1. C10H10Li2O8S2 in P21/c: ML-r2SCAN+U and HSE06 frequency of the strongest IR mode 2365 cm-1
2. CdZn$_{15}$Ta$_{8}$N$_{24}$ in P1: ML-r²SCAN frequency of the strongest IR mode 624 cm-1